Estimates, from a fitted model

# ML-estimated heat of formation [eV/atom]; ML-estimated Debye temperature [K]
F2Na (Pbca) is -1.93 330
GaLuO3 (Pnma) is -3.09 481
ordered Si0.5Sn0.5O2 is -2.50 571
TbSBr is -2.30 195
BeCs2F4 is -3.32 191
SrGeS3 is -1.31 270
F8HfSr2 is -4.19 331
BaK2O2 (P-1) is -1.94 263
CoH2O4Tb is -2.06 475
Ba0.68Dy0.32Al3 (P6_3/mmc) is -0.34 348
PdSe4 is -0.15 176
Mn3Pb is 0.06 234
BaH2N2O7 is -1.10 257
Br2H8MgO4 is -1.25 299
ClScSe is -2.13 248
Ir4O14Pd2Si is -1.03 444
Pt3Se5 is -0.34 212
Ce2P3Pd17 is -0.61 253
CN3Ta is -0.49 368
Hf5Pb3 is -0.36 181
CoHoSe3 is -1.19 244
C2Te4Cl2O11 is -1.12 235
Ba8O18Pb3Ti2 is -2.64 324
Ag2Fe3O8P is -1.64 394